Approximate values: calculated results with some random noise added.

The approximate r2SCAN+rVV10 with HSE06 band edges number for the conduction band offset ΔEc (positive if lower in ZnSnF₆) of cubic LaAlO₃(110)/rhombohedral ZnSnF₆(011̄2) is 1.64 eV.
For orthorhombic Sr₂Sn(100)/monoclinic InTaO₄(010), the conduction band offset ΔEc (positive if lower in InTaO₄) at the approximate r2SCAN+rVV10 with HSE06 band edges level of theory is -0.72 eV.
With the approximate r2SCAN+rVV10 with HSE06 band edges functional, the conduction band offset ΔEc (positive if lower in Gd₂O₃) for P41212 MgAs4(100) on Ia-3 Gd2O3(110) (remark: 4f levels left out) works out to about -1.6 eV.
Evaluating the conduction band offset ΔEc (positive if lower in Ba₂ZnN₂) for cubic Gd₃Ga₅O₁₂(110)/tetragonal Ba₂ZnN₂(110) (remark: 4f levels left out) with approximate r2SCAN+rVV10 with HSE06 band edges gives about 1.44 eV.
Modelling R-3m RbLuO2(10-14) on P4mm BaTiO3(210) with approximate r2SCAN+rVV10 with HSE06 band edges, one finds that the conduction band offset ΔEc (positive if lower in BaTiO₃) is about 2.66 eV.
Next is P4/nbm BaAl2Te4(100) on P-4m2 InGaSb2(100) [zincblende (110)], where approximate r2SCAN+rVV10 with HSE06 band edges puts the conduction band offset ΔEc (positive if lower in InGaSb₂) at 0.06 eV.
If you need the conduction band offset ΔEc (positive if lower in CaCd₂Sb₂) for tetragonal LaOBr(001)/trigonal CaCd₂Sb₂(0001), approximate r2SCAN+rVV10 with HSE06 band edges gives about 0.67 eV.
The entry for C2/m AlWO4(20-1) on F-43m BeTe(110) records the approximate r2SCAN+rVV10 with HSE06 band edges conduction band offset ΔEc (positive if lower in BeTe) as -2.2 eV.
With the approximate r2SCAN+rVV10 with HSE06 band edges functional, the conduction band offset ΔEc (positive if lower in Ba₃P₄) for tetragonal CuBSe₂(110)/orthorhombic Ba₃P₄(010) works out to about 0.54 eV.
Approximate r2SCAN+rVV10 with HSE06 band edges | orthorhombic PbBr₂(001)/rhombohedral MoS₂(0001) | conduction band offset ΔEc (positive if lower in MoS₂) | about 1.10 eV
The table lists the approximate r2SCAN+rVV10 with HSE06 band edges conduction band offset ΔEc (positive if lower in ScF₃) for cubic Mg₂Ge(111)/ReO3-type ScF₃(110) as about -1.69 eV.
Next is R-3m Sr3P2O8(0001) on R-3c AlF3(0001), where approximate r2SCAN+rVV10 with HSE06 band edges puts the conduction band offset ΔEc (positive if lower in AlF₃) at about 4.94 eV.
In this work, the conduction band offset ΔEc (positive if lower in BeO) for cubic InP(100)/hexagonal BeO(101̄0) at the approximate r2SCAN+rVV10 with HSE06 band edges level is about -4.63 eV.
